Surrogate-model predictions

Task: estimate the estimated r2SCAN+rVV10 result for P63/mcm Hf5Si3(10-10) on Im-3m Ta(110).
Answer: ideal work of separation 4.39 J m⁻²

Task: estimate the estimated r2SCAN+rVV10 result for P63/mmc Sr(10-10) on P4/mmm TiAlN2(110) [rock salt (100)].
Answer: ideal work of separation 0.65 J m⁻²

Q: What does estimated r2SCAN+rVV10 give for P-3m1 PtSe2(0001) on Fm-3m K2PtCl6(110) (remark: this method failed a lab check: work of separation)?
A: The ideal work of separation is 0.17 J m⁻².

Task: estimate the estimated r2SCAN+rVV10 result for a CuAu3(111)/Ge(100) stack (remark: this method failed a lab check: work of separation).
Answer: ideal work of separation 1.83 J m⁻²